Estimates from a network trained on simulations for real and hypothetical materials (not calculations):

* Ti3V3Pt2 in #25: ML-DFT (r2SCAN) shear sound velocity 3.20 km/s
* Hf3Al3N in #227: ML-DFT (r2SCAN) shear sound velocity 3.26 km/s
* CaHoCuTe2S in #63: ML-DFT (r2SCAN) shear sound velocity 2.23 km/s
* CuPt12Rh2Au in #115: ML-DFT (r2SCAN) shear sound velocity 1.98 km/s
* ScCo2CuC in #63: ML-DFT (r2SCAN) shear sound velocity 3.16 km/s
* Sr3Ni7Zn2 in R-3m: ML-DFT (r2SCAN) shear sound velocity 2.36 km/s
* Ca4Zn6Cu2Rh in Pmm2: ML-DFT (r2SCAN) shear sound velocity 2.20 km/s
* CoTcS4 in #14: ML-DFT (r2SCAN) shear sound velocity 4.24 km/s
* NdMnTaO6 in #163: ML-r2SCAN+U shear sound velocity 3.20 km/s
* Sc6AgAu in #163: ML-DFT (r2SCAN) shear sound velocity 2.45 km/s
* Zr8Ni3Ag in #123: ML-DFT (r2SCAN) shear sound velocity 2.49 km/s
* Ge5TeSe4 in I4: ML-r2SCAN+rVV10 shear sound velocity 2.18 km/s
* Hf2BaFe9 in R-3m: ML-DFT (r2SCAN) shear sound velocity 2.55 km/s
* Co8Cu in I4/mmm: ML-DFT (r2SCAN) shear sound velocity 3.20 km/s
* Rb2In2B2P4S16(SH)2 in #2: ML-DFT (r2SCAN) shear sound velocity 1.86 km/s
* KSn2(AsO4)3 in #148: ML-DFT (r2SCAN) shear sound velocity 2.92 km/s